Surrogate-model predictions

compound & system & method & remark & result \\
\hline
m-HfO2 & nearest-neighbor pair of interstitial Fe and Lu at a Hf site & ML-estimated HSE06 & shallow levels aren't counted & distance of the +2/+1 level below the conduction band 3.59 eV \\
α-Al2O3 & nearest-neighbour configuration of a single B atom replacing Al and Cu occupying one Al site & surrogate HSE06 & shallow levels aren't counted & -2/-4 transition level relative to the CBM (downward) 0.16 eV \\